{"compound": "PbI2 (lead iodide)", "space_group": "P-3m1, no. 164", "system": "(11-21) surface, from the bulk band edges", "method": "ML-r2SCAN+rVV10", "E_vac − E_VBM [eV]": 6.32}
{"compound": "Na3VO4·3H2O", "space_group": "R3, no. 146", "system": "(2-1-13) surface, from the bulk band edges", "method": "ML-HSE06", "E_vac − E_VBM [eV]": 7.38}
{"compound": "Cd3TeS2", "space_group": "Fdd2, no. 43", "system": "(111) surface, from the bulk band edges", "method": "ML-HSE06", "E_vac − E_VBM [eV]": 6.16}
{"compound": "Rb2In2Sb3 (rubidium indium antimonide)", "space_group": "P2_1/c, no. 14", "system": "(001) surface, from the bulk band edges", "method": "ML-HSE06", "E_vac − E_VBM [eV]": 3.24}
{"compound": "BaIn2Te4 (barium indium telluride)", "space_group": "Cccm, no. 66", "system": "(011) surface, from the bulk band edges", "method": "ML-HSE06", "E_vac − E_VBM [eV]": 5.88}
{"compound": "RaTlScF6 (radium thallium scandium fluoride)", "space_group": "P2_1, no. 4", "system": "(001) surface, from the bulk band edges", "method": "ML-r²SCAN", "E_vac − E_VBM [eV]": 6.67}
{"compound": "C20H24N6NiO4", "space_group": "P-1", "system": "(010) surface, from the bulk band edges", "method": "ML-r2SCAN+rVV10", "E_vac − E_VBM [eV]": 4.61}
{"compound": "FrInO2", "space_group": "I-42d", "system": "(103) surface, from the bulk band edges", "method": "ML-r²SCAN", "E_vac − E_VBM [eV]": 4.81}
{"compound": "K2TiF6 (potassium titanium fluoride)", "space_group": "P-3m1, no. 164", "system": "(10-13) surface, from the bulk band edges", "method": "ML-HSE06", "E_vac − E_VBM [eV]": 10.56}
{"compound": "ScB2RhC2O2", "space_group": "P2_1/c, no. 14", "system": "(10-1) surface, from the bulk band edges", "method": "ML-HSE06", "E_vac − E_VBM [eV]": 5.15}
{"compound": "SrAl2O7B2", "space_group": "R-3c, no. 167", "system": "(01-12) surface, from the bulk band edges", "method": "ML-r²SCAN", "E_vac − E_VBM [eV]": 7.26}
{"compound": "Sr2Ge7O16", "space_group": "C2, no. 5", "system": "(130) surface, from the bulk band edges", "method": "ML-HSE06", "E_vac − E_VBM [eV]": 8.62}
{"compound": "CdGeN2", "space_group": "I-42d, no. 122", "system": "(001) surface, from the bulk band edges", "method": "ML-r²SCAN", "E_vac − E_VBM [eV]": 6.42}
{"compound": "AlGaMgTeSe3", "space_group": "P1, no. 1", "system": "(011) surface, from the bulk band edges", "method": "ML-r²SCAN", "E_vac − E_VBM [eV]": 6.35}
{"compound": "YRhN2 (yttrium rhodium nitride)", "space_group": "R-3m, no. 166", "system": "(10-11) surface, from the bulk band edges", "method": "ML-HSE06", "E_vac − E_VBM [eV]": 3.42}
{"compound": "Ga2TiO4 (gallium titanium oxide)", "space_group": "P2/m, no. 10", "system": "(100) surface, from the bulk band edges", "method": "ML-r²SCAN", "E_vac − E_VBM [eV]": 5.59}
{"compound": "SrNbVO6", "space_group": "P-1", "system": "(-111) surface, from the bulk band edges", "method": "ML-r²SCAN", "E_vac − E_VBM [eV]": 7.60}
{"compound": "AgZnBiTe3 (silver zinc bismuth telluride)", "space_group": "C2, no. 5", "system": "(10-1) surface, from the bulk band edges", "method": "ML-r2SCAN+rVV10", "E_vac − E_VBM [eV]": 4.97}
{"compound": "K2PdCl4 (potassium palladium chloride)", "space_group": "P-1, no. 2", "system": "(001) surface, from the bulk band edges", "method": "ML-HSE06", "E_vac − E_VBM [eV]": 6.17}
{"compound": "Fr2CeF6 (francium cerium fluoride)", "space_group": "P-3m1, no. 164", "system": "(01-12) surface, from the bulk band edges", "method": "ML-HSE06", "E_vac − E_VBM [eV]": 9.19}
{"compound": "V8CdO15 (vanadium cadmium oxide)", "space_group": "Pmm2, no. 25", "system": "(110) surface, from the bulk band edges", "method": "ML-HSE06", "E_vac − E_VBM [eV]": 5.50}
{"compound": "As2S3", "space_group": "C2/m, no. 12", "system": "(201) surface, from the bulk band edges", "method": "ML-r2SCAN+rVV10", "E_vac − E_VBM [eV]": 5.62}
{"compound": "SiPS", "space_group": "P21/c", "system": "(010) surface, from the bulk band edges", "method": "ML-r²SCAN", "E_vac − E_VBM [eV]": 6.06}
{"compound": "DyCsSiSbTe5", "space_group": "P2/m, no. 10", "system": "(110) surface, from the bulk band edges", "method": "ML-HSE06", "remark": "4f levels left out", "E_vac − E_VBM [eV]": 4.72}